{"formula": "Mg4EuO(BO3)3", "sg": "Cm", "case": "Mg migration by the vacancy mechanism, charge: 2, path: the easiest", "xc": "ML-r²SCAN on a learned potential's paths", "migration energy [eV]": 1.0}
{"formula": "α-Pt₂Si(101) contact to hexagonal WSe₂(0001)", "xc": "ML-r²SCAN+rVV10 with HSE06 band edges", "remark": "this method failed a lab check", "Schottky barrier height for electrons [eV]": 0.7}
{"formula": "hexagonal Ta₃In₂Se₆", "sg": "No. 187", "xc": "ML-r²SCAN+rVV10", "shear modulus G [GPa]": 26}
{"formula": "YB12 on InP(110)", "xc": "ML-r²SCAN", "interface energy per unit area [J/m²]": 1.6}
{"formula": "cubic Al₂MgO₄", "sg": "No. 198", "case": "neutral vacancy on the O sublattice, O-rich", "xc": "ML-r²SCAN", "formation energy [eV]": 7.2}
{"formula": "(201̄) monoclinic Hf₂LiNa₃O₆ surface", "sg": "No. 12", "xc": "ML-r²SCAN", "valence band maximum below the vacuum level [eV]": 4.9}
{"formula": "ScInSb2Te6", "sg": "I222", "case": "at 300 K", "xc": "ML-r²SCAN", "isotopically pure lattice thermal conductivity [W/m-K]": 0.8}
{"formula": "orthorhombic LiNH₃Cl", "sg": "No. 36", "xc": "ML-r²SCAN+rVV10", "formation enthalpy [eV atom⁻¹]": -1.0}
{"formula": "monoclinic Al₂NaCsP₈O₂₄", "sg": "No. 12", "xc": "ML-r²SCAN", "compression modulus [GPa]": 46}
{"formula": "orthorhombic AlEuH₅", "sg": "No. 40", "xc": "ML-r²SCAN", "electron band mass [m_e]": 0.7}
{"formula": "Pnma SrH2(011) on R-3m Cs2O(10-14)", "xc": "ML-r²SCAN+rVV10", "remark": "this method failed a lab check", "work of separation per unit area [J/m²]": 0.6}
{"formula": "amorphous Al69B22H9 at 1.862 g/cm³", "xc": "ML-r²SCAN+rVV10", "remark": "a learned potential made the glass", "formation energy relative to the pure elements [eV atom⁻¹]": 0.2}
{"formula": "tetragonal Tl₂Sc₃La₃Si₆Ge₃", "sg": "No. 111", "xc": "ML-r²SCAN", "shear modulus G [GPa]": 38}
{"formula": "trigonal In₁₂Ti₂Mg₃LiS₁₃", "sg": "No. 156", "xc": "ML-r²SCAN+rVV10", "remark": "without LO-TO splitting", "ω_max(Γ) [cm^-1]": 406}
{"formula": "tetragonal CdKRbBr₄", "sg": "No. 107", "xc": "ML-r²SCAN", "effective mass of holes [m_e]": 1.7}
{"formula": "(010) monoclinic Ti₃Al₂Ra₅O₁₄ surface", "sg": "No. 15", "case": "from the bulk band edges", "xc": "ML-r²SCAN", "valence band maximum below the vacuum level [eV]": 4.1}
{"formula": "PdPt2Ag12Au21", "sg": "P-3m1", "case": "(0001) surface", "xc": "an ML model of the study of adsorption in HSE06 (starting from r²SCAN's structures)", "ΔE_ads(CH₃) at the HSE06 level [eV]": 1.0}
{"formula": "a-Al–Nb–La–O (24.2 at.% Al, 9.7 at.% Nb, 2.2 at.% La and 63.9 at.% O)", "xc": "ML-r²SCAN+rVV10", "remark": "a learned potential made the glass", "modulus of elasticity in tension [GPa]": 125}
{"formula": "orthorhombic W₂C(010) with a monoclinic Pt₅Se₄(001) overlayer", "xc": "ML-r²SCAN+rVV10", "remark": "this method failed a lab check", "work of separation per unit area [J/m²]": 2.8}
{"formula": "a-Si–P–Y–O–N (29.5 at.% Si, 6.3 at.% P, 1.5 at.% Y, 33.8 at.% O and 28.8 at.% N)", "xc": "ML-r²SCAN+rVV10", "remark": "a learned potential made the glass", "formation energy relative to the pure elements [eV atom⁻¹]": -1.9}
{"formula": "CaO", "sg": "Fm-3m", "case": "(100) surface", "xc": "ML-RPBE", "CO adsorption energy (RPBE) [eV]": -0.3}
{"formula": "cubic Be₃HgSe₄", "sg": "No. 215", "case": "temperature: 300", "xc": "ML-r²SCAN", "isotropic average of the lattice thermal conductivity tensor at room temperature without isotopic disorder (phonon Boltzmann equation, r2SCAN meta-GGA) [W/m-K]": 7}
{"formula": "monoclinic Bi₂Li₆PBrO₈", "sg": "No. 15", "xc": "ML-r²SCAN", "electron band mass [m_e]": 0.8}
{"formula": "tetragonal TiInAgO₄", "sg": "No. 91", "case": "neutral vacancy on the O sublattice, O-rich", "xc": "ML-r²SCAN+U", "formation energy [eV]": 3.5}
{"formula": "(312) triclinic Rh₂MgCaO₅ surface", "sg": "No. 2", "xc": "ML-r²SCAN", "surface energy σ [J/m²]": 1.5}
{"formula": "monoclinic Al₃MgSiP₅", "sg": "No. 4", "xc": "ML-r²SCAN", "electron band mass [m_e]": 0.5}
{"formula": "a-Si–Sr–Ta–O (25.9 at.% Si, 6.3 at.% Sr, 2.8 at.% Ta and 65 at.% O)", "xc": "ML-r²SCAN", "remark": "a learned potential made the glass", "energy of formation (E_form) [eV atom⁻¹]": -3.0}
{"formula": "EuRu18B5ON23", "sg": "P1", "xc": "ML-r²SCAN", "estimated bandgap energy [eV]": 0.0}
{"formula": "orthorhombic V₂O₅", "sg": "No. 62", "xc": "ML-r²SCAN+rVV10", "remark": "without LO-TO splitting", "ω_max(Γ) [cm^-1]": 1074}
{"formula": "cubic Ir", "sg": "No. 225", "case": "W in dilute solid solution", "xc": "ML-r²SCAN", "enthalpy of dissolution of the solute from its elemental form [eV]": -1.2}
{"formula": "P63/mmc WS2(0001) on F-43m SiC(111)A, fit 2", "xc": "ML-r²SCAN+rVV10 with HSE06 band edges", "valence band offset of WS₂ with respect to SiC [eV]": 0.4}
{"formula": "orthorhombic InTiAcO₅", "sg": "No. 62", "case": "Ti-on-Ac antisite defect", "xc": "ML-HSE06", "remark": "further charges may be stable", "acceptor ionization energy (0/1−) [eV]": 4.4}